Output of a DFT surrogate (not simulated directly):

We ran ML-r²SCAN on B2SeS2 in No. 109 and found that its vibrational free energy (50 K) is 75.8 meV/atom. When Li4AcAs4PAu3 in Immm is calculated with ML-r²SCAN, the vibrational free energy (50 K) is 30.1 meV/atom. When NiBiF6 in No. 14 is calculated with ML-r2SCAN+rVV10, the vibrational free energy (50 K) is 45.2 meV/atom. We ran ML-r²SCAN on Y2Pt2O5 in No. 84 and found that its vibrational free energy (50 K) is 60.6 meV/atom. We ran ML-r²SCAN on CsEuPdO3 in No. 12 and found that its vibrational free energy (50 K) is 44.5 meV/atom. We ran ML-r2SCAN+U on MnSn4BiMo2O12 in No. 36 and found that its vibrational free energy (50 K) is 58.2 meV/atom. We ran ML-r²SCAN on BaLaGa3O7 in No. 35 and found that its vibrational free energy (50 K) is 61.0 meV/atom. When Ca2Ge2O5 in No. 55 is calculated with ML-r2SCAN+U, the vibrational free energy (50 K) is 62.4 meV/atom. We ran ML-r²SCAN on Sr3Mo2O9 in No. 167 and found that its vibrational free energy (50 K) is 61.5 meV/atom. When Lu2Sc2TiBC5 in No. 123 is calculated with ML-r²SCAN, the vibrational free energy (50 K) is 72.9 meV/atom. When Sr2LaInTe4 in No. 10 is calculated with ML-r2SCAN+rVV10, the vibrational free energy (50 K) is 14.7 meV/atom. We ran ML-r2SCAN+rVV10 on Cd3BeS4 in No. 194 and found that its vibrational free energy (50 K) is 39.4 meV/atom. We ran ML-r2SCAN+U on Ba3Mn2ZrO9 in No. 194 and found that its vibrational free energy (50 K) is 60.2 meV/atom. When fergusonite ErNbO4 is calculated with ML-r²SCAN, the vibrational free energy (50 K) is 67.6 meV/atom. We ran ML-r²SCAN on HfScN in No. 123 and found that its vibrational free energy (50 K) is 51.9 meV/atom. We ran ML-r²SCAN on HfNiGe in No. 189 and found that its vibrational free energy (50 K) is 30.8 meV/atom.